A fitted model's guesses (not first-principles results):

Task: estimate the ML-GW (G0W0 from HSE06) result for CdIn$_{4}$Sb$_{4}$Se [R3m, No. 160].
Answer: estimated energy band gap 0.37 eV

Task: estimate the ML-evGW0 result for CaYSbSe$_{4}$ [P2/m, No. 10].
Answer: estimated energy band gap 1.82 eV

Q: What does ML-HSE give for SnBiAsS [P4/mmm, No. 123]?
A: The estimated energy band gap is 0.00 eV.

Task: estimate the ML-HSE result for ZnSO3·5H2O [P1].
Answer: estimated energy band gap 6.16 eV

Task: estimate the ML-HSE result for SrLa$_{3}$Y$_{13}$Sc$_{2}$O$_{28}$ [P$\bar{1}$, No. 2].
Answer: estimated energy band gap 5.58 eV

Task: estimate the ML-GW (G0W0 from r2SCAN) result for ScF3 [P63/m].
Answer: estimated energy band gap 11.24 eV

Task: estimate the ML-HSE result for TlCuZn14S16 [I-42m].
Answer: estimated energy band gap 1.58 eV

Q: What does ML-HSE06 with spin-orbit coupling give for HgIn$_{4}$As$_{4}$Se [R3m, No. 160]?
A: The estimated energy band gap is 0.14 eV.

Q: What does ML-HSE give for CuCrSe$_{4}$ [Pc, No. 7]?
A: The estimated energy band gap is 0.00 eV.

Task: estimate the ML-HSE result for La$_{2}$Mo$_{2}$W$_{2}$O$_{15}$ [P2, No. 3].
Answer: estimated energy band gap 4.64 eV

Q: What does ML-HSE give for Ca4SiBr4 [C2/m]?
A: The estimated energy band gap is 1.15 eV.

Q: What does ML-HSE give for C$_{15}$La$_{15}$NO$_{5}$ [Cmc2$_{1}$, No. 36]?
A: The estimated energy band gap is 0.00 eV.

Q: What does ML-HSE give for Y3Ir3Bi4 [I-43d]?
A: The estimated energy band gap is 0.00 eV.

Task: estimate the ML-GW (G0W0 from r2SCAN) result for K$_{2}$TaO$_{3}$F [Pnma, No. 62].
Answer: estimated energy band gap 5.93 eV

Task: estimate the ML-HSE06+D3 result for SnMn$_{2}$O$_{3}$ [Pnma, No. 62].
Answer: estimated energy band gap 1.77 eV

Q: What does ML-HSE give for AgMnY$_{4}$S$_{8}$ [R3m, No. 160]?
A: The estimated energy band gap is 0.00 eV.

Q: What does ML-HSE give for Ag2TeBr4 [P21]?
A: The estimated energy band gap is 2.38 eV.

Q: What does ML-HSE give for Sr3PbSn4O12 [P4mm]?
A: The estimated energy band gap is 3.06 eV.

Task: estimate the ML-GW (G0W0 from r2SCAN) result for AcO2 [Pnma].
Answer: estimated energy band gap 5.16 eV

Q: What does ML-HSE give for WTeSe [P$\bar{3}$m1, No. 164]?
A: The estimated energy band gap is 1.01 eV.

Q: What does ML-HSE give for Ba15CaSn8O32 [Cm]?
A: The estimated energy band gap is 4.37 eV.

Q: What does ML-HSE give for Gd(TeO3)F [P21/m]?
A: The estimated energy band gap is 4.67 eV.

Q: What does ML-HSE give for AgZn$_{2}$RuO$_{4}$ [P$\bar{3}$m1, No. 164]?
A: The estimated energy band gap is 1.16 eV.

Q: What does ML-HSE give for C$_{3}$H$_{10}$CaCl$_{2}$N$_{2}$O$_{4}$ [P$\bar{1}$, No. 2]?
A: The estimated energy band gap is 6.52 eV.

Task: estimate the ML-HSE result for B26H16Br8O4 [P-1].
Answer: estimated energy band gap 4.12 eV

Task: estimate the ML-HSE result for Ga$_{2}$FeF$_{8}$ [P$\bar{4}$, No. 81].
Answer: estimated energy band gap 3.17 eV

Task: estimate the ML-HSE result for Zr2CoNi4AsO14 [Pnma].
Answer: estimated energy band gap 1.38 eV

Q: What does ML-HSE give for CaIn$_{2}$SnN$_{4}$ [I$\bar{4}$2m, No. 121]?
A: The estimated energy band gap is 1.42 eV.

Task: estimate the ML-DD-r2SCANH with spin-orbit coupling result for BeAs$_{2}$ [C2/c, No. 15].
Answer: estimated energy band gap 1.03 eV

Task: estimate the ML-HSE result for Ca$_{2}$CdF$_{6}$ [I4/mmm, No. 139].
Answer: estimated energy band gap 6.81 eV

Task: estimate the ML-DD-r2SCANH with spin-orbit coupling result for Sr$_{5}$Se$_{4}$S [R3m, No. 160].
Answer: estimated energy band gap 3.87 eV

Q: What does ML-G0W0 from HSE06 with spin-orbit coupling give for CaZn$_{2}$HgTe$_{4}$ [Pbcn, No. 60]?
A: The estimated energy band gap is 2.03 eV.